Au₂Hf₃ (R3̄m) by ML-DFT-r2SCAN → minimum unscreened ħω_p over polarizations 2.7 eV
Tm₂Te (I4/mmm) by ML-r²SCAN+rVV10 → minimum unscreened ħω_p over polarizations 2.4 eV
Mn₄CoIrMg₂ (P4̄m2) by ML-DFT-r2SCAN → minimum unscreened ħω_p over polarizations 2.3 eV
Sr₂AlIn₈ (P4/mmm) by ML-DFT-r2SCAN → minimum unscreened ħω_p over polarizations 4.9 eV
Mg₃Zn₇ (C2/m) by ML-DFT-r2SCAN → minimum unscreened ħω_p over polarizations 7.6 eV
ScMg₂Bi₂ (Cmmm) by ML-DFT-r2SCAN → minimum unscreened ħω_p over polarizations 2.0 eV
Mn₂CrSb (I4/mmm) by ML-DFT-r2SCAN → minimum unscreened ħω_p over polarizations 3.0 eV
Rh₂Pd₃Bi₄ (P2₁/m) by ML-r²SCAN+rVV10 → minimum unscreened ħω_p over polarizations 3.1 eV
Pt₄InAu (P4/mmm) by ML-DFT-r2SCAN → minimum unscreened ħω_p over polarizations 5.7 eV
Y₆MgIn₅ (Cmmm) by ML-DFT-r2SCAN → minimum unscreened ħω_p over polarizations 2.7 eV
MoIrRh (Pnma) by ML-DFT-r2SCAN → minimum unscreened ħω_p over polarizations 3.9 eV
Ag5SnAs2 (I4/mmm) by ML-r²SCAN+rVV10 → minimum unscreened ħω_p over polarizations 5.1 eV